Rough figures, taken from calculations and perturbed at random

1. hexagonal GaN, F-vacancy pair (F(N)–v(Ga)): approximate HSE06 hybrid DFT association energy (F(N)^•• + v(Ga)′′ -> (F(N)–v(Ga))^×, isolated defects minus complex) 3.65 eV
2. β-Ga2O3 [#12], Fe-Zn pair (Fe(Ga)–Zn(Ga)): approximate HSE06 hybrid DFT (2+/1+) charge transition level above the VBM -0.08 eV